{"formula": "interface between PdBi2 and β-Ga2O3(100)", "xc": "ML-r2SCAN with HSE06 band edges", "remark": "this method failed a lab check", "Φ_Bn [eV]": 0.42}